Machine-learning estimates, not calculations

Task: estimate the estimated HSE result for a pair made of arsenic replacing oxygen and fluorine at an interstitial site ($\mathrm{As_{O}}$–$\mathrm{F_{i}}$) in monoclinic hafnium oxide in P2$_{1}$/c, #14.
Answer: complex binding energy for $\mathrm{As_{O}}^{••}$ + $\mathrm{F_{i}}$′ -> ($\mathrm{As_{O}}$–$\mathrm{F_{i}}$)$^{•}$ (energy cost of separating the pair) 1.94 eV